Machine-learning estimates, not calculations

FeSi(110) with an In₄Te₃(010) overlayer was studied in surrogate r2SCAN+rVV10, where its W_sep equals 1.15 J m-2. Within surrogate r2SCAN+rVV10, V₃S(110) with a LuPd(100) overlayer is found to have a W_sep of 2.86 J m-2. Within surrogate r2SCAN+rVV10, Ta(111) with a Cu₂SnTe₃(101) overlayer is found to have a W_sep of 3.32 J m-2. Within surrogate r2SCAN+rVV10, a film of Sc(0001) on scheelite-structured HfGeO₄(112) (remark: this method failed a lab check: a work of adhesion's change between two substrates) is found to have a W_sep of 3.55 J m-2. NbGa₃(001) with an YGa₂(101̄1) overlayer was studied in surrogate r2SCAN+rVV10, where its W_sep equals 2.51 J m-2. Within surrogate r2SCAN+rVV10, P4/mmm PdHg(110) on C2/m NbAs2(001) is found to have a W_sep of 2.05 J m-2. InP(111)A with a Zr₂InN(0001) overlayer was studied in surrogate r2SCAN+rVV10 (remark: this method failed a lab check: work of separation), where its W_sep equals 3.03 J m-2. Within surrogate r2SCAN+rVV10, Ni₃C(011̄2) with a Cu₃Al(100) overlayer is found to have a W_sep of 4 J m-2. Within surrogate r2SCAN+rVV10, BaMoO₄(101) with a TmMg(110) overlayer (remark: this method failed a lab check: work of separation) is found to have a W_sep of 1.17 J m-2. Within surrogate r2SCAN+rVV10, ZnAs(001) with a Bi₂Te₂Se(0001) overlayer is found to have a W_sep of 0.3 J m-2. MgPd(100) with a Pb(110) overlayer was studied in surrogate r2SCAN+rVV10, where its W_sep equals 2.27 J m-2. CoPt(100) with a CoSn(202̄1) overlayer was studied in surrogate r2SCAN+rVV10, where its W_sep equals 3.21 J m-2. Pm-3n Nb3Te(111) on I4/mmm In(101) was studied in surrogate r2SCAN+rVV10, where its W_sep equals 2.5 J m-2. hexagonal C(0001) with a Pd₂Ge(101̄0) overlayer was studied in surrogate r2SCAN+rVV10, where its W_sep equals 0.54 J m-2. Pt(111) with a CuAl₂(110) overlayer was studied in surrogate r2SCAN+rVV10, where its W_sep equals 5.03 J m-2. Pnma PtGe(001) on Fm-3m MgS(100) was studied in surrogate r2SCAN+rVV10 (remark: this method failed a lab check: work of separation), where its W_sep equals 0.69 J m-2.